Estimated by a model fitted to DFT

cubic LuPd(111) on a CrSi2-type TaGe2(10-11) substrate | ML-estimated r²SCAN+rVV10 | work per unit area to separate the interface into two free surfaces: 3.01 J/m2
P4/mbm V3B2(110) on Pm-3n V3Ge(110) | ML-estimated r²SCAN+rVV10 | work per unit area to separate the interface into two free surfaces: 6.44 J/m2
cubic LaPb3(111) on a tetragonal NbAs(101) substrate | ML-estimated r²SCAN+rVV10 | work per unit area to separate the interface into two free surfaces: 1.88 J/m2
K(110)–B-terminated MgB2(10−14) interface | ML-estimated r²SCAN+rVV10 (remark: this method has passed no lab check, and failed one on pairs that react) | reversible work per unit area to separate the interface into two free surfaces: 1.01 J/m2
P42/mnm CrO2(100) on Imm2 Cu2GeTe3(010) | ML-estimated r²SCAN+rVV10 | work per unit area to separate the interface into two free surfaces: 0.85 J/m2
hexagonal MoN(10-11) on a face-centered cubic Pt(111) substrate | ML-estimated r²SCAN+rVV10 | work per unit area to separate the interface into two free surfaces: 3.67 J/m2
In(101)–Mo2B(101) interface | ML-estimated r²SCAN+rVV10 (remark: this method has passed no lab check, and failed one on pairs that react) | reversible work per unit area to separate the interface into two free surfaces: 2.69 J/m2
rutile-type IrO2(101) on a tetragonal SrWO4(101) substrate | ML-estimated r²SCAN+rVV10 (remark: this method failed a lab check: work of separation) | work per unit area to separate the interface into two free surfaces: 0.88 J/m2
orthorhombic KO(010) on a cubic SiC2N4(100) substrate | ML-estimated r²SCAN+rVV10 | work per unit area to separate the interface into two free surfaces: 0.85 J/m2
cubic FeRh(110) on a trigonal Li2CeP2(0001) substrate | ML-estimated r²SCAN+rVV10 (remark: this method failed a lab check: work of separation) | work per unit area to separate the interface into two free surfaces: 1.58 J/m2
hexagonal Re(0001) on a trigonal MgCl2(0001) substrate | ML-estimated r²SCAN+rVV10 (remark: this method failed a lab check: work of separation) | work per unit area to separate the interface into two free surfaces: 0.21 J/m2
Im-3m V(100) on P4/mbm Mo3B2(201) | ML-estimated r²SCAN+rVV10 | work per unit area to separate the interface into two free surfaces: 4.66 J/m2
monoclinic Ta6S(001) on a monoclinic ScTaO4(010) substrate | ML-estimated r²SCAN+rVV10 (remark: this method failed a lab check: work of separation) | work per unit area to separate the interface into two free surfaces: 1.89 J/m2
body-centered cubic K(110) on a cubic Cu3Au(110) substrate | ML-estimated r²SCAN+rVV10 | work per unit area to separate the interface into two free surfaces: 1.29 J/m2
R-3m HgIn(11-20) on Pnma Ir3Si4(100) | ML-estimated r²SCAN+rVV10 | work per unit area to separate the interface into two free surfaces: 1.99 J/m2
trigonal Co2AlSi2(11-20) on a cubic NaF(100) substrate | ML-estimated r²SCAN+rVV10 (remark: this method failed a lab check: work of separation) | work per unit area to separate the interface into two free surfaces: 0.41 J/m2